Learned estimates of DFT results for real and hypothetical materials

When Mn₁₂CrSbO₂₄ (C2/c) is calculated with ML-r2SCAN+rVV10, the magnetisation is 1.16 T.

We ran ML-r²SCAN on TiAg₃Al₄ (P4/mmm) and found that its resistivity times mean free path is 16 ×10⁻¹⁶ Ω m².

When Y₂TaAu₄Ga₃ (P-4m2) is calculated with ML-r²SCAN, the transverse sound speed is 1.7 km/s.

We ran ML-r²SCAN on UNp₄Te₁₀ (I4/m) and found that its estimated band gap with spin-orbit coupling is 0.0 eV.